compound; symmetry; theory; result
TiUCsTe5; Pmma, No. 51; ML-r2SCAN+rVV10, from the Fermi surface; mean plasma frequency 2.63 eV
CeCaAg; P-62m; ML-r2SCAN; plasma frequency 2.07 eV